Formula	Symmetry	Method	Free-carrier plasma frequency [eV]
hafnium iridium arsenide (Hf6IrAs2)	P21/m	ML-r2SCAN	2.98
Ca4Ga3Ge3Ru4	C2/c	ML-r2SCAN	2.05
uranium ruthenium boride (U2Ru6B)	Fm-3m	ML-r2SCAN	4.35
Pd4Sn	I41/a	ML-r2SCAN	5.20
Ga5CoSb5Ru	Pm	ML-r2SCAN	2.17
Ti-Zn-Al compound Ti6ZnAl2	C2/m	ML-r2SCAN	2.20
La2SrAl2Sn2	Immm	ML-r2SCAN	2.32
Ba-Pd-Zr compound Ba3Pd4Zr7	Pm	ML-r2SCAN	1.90